These calculated values have been blurred a little, so none is exact

monoclinic HfO2, zirconium atom occupying a hafnium site paired with a copper atom at an interstitial site
functional: approximate HSE06
binding energy evaluated at the conduction band's bottom: 0.39 eV

beta-Ga2O3, one F atom in place of a host O atom directly beside substitutional S on the O site
functional: approximate HSE06
remark: the host may rearrange around F_O–S_O(+5); F_O–S_O(+5) may not be converged; S_O(+4) may not be converged; the host may rearrange around S_O(+4)
energy released by the reaction F_O(+1) + S_O(+4) → F_O–S_O(+5): -0.93 eV

4H-SiC, first-neighbour pair formed by the B_C substitutional defect and S occupying one C site
functional: approximate HSE06
binding energy for B_C(-1) + S_C(0) → B_C–S_C(-1): 0.47 eV

α-Al2O3, nearest-neighbour pair of substitutional Ga on the Al site and the Cl-on-O substitution
functional: approximate HSE06
binding energy (positive if they attract) (Cl_O(+1) + Ga_Al(0) → Cl_O–Ga_Al(+1)): 0.47 eV